Machine-learning estimates, not calculations

orthorhombic BaSiO3 (001) covered by cubic HfN (100) / ML-r2SCAN+rVV10 (remark: this method failed a lab check: work of separation) / ideal work of separation (W_sep) 1.08 J/m^2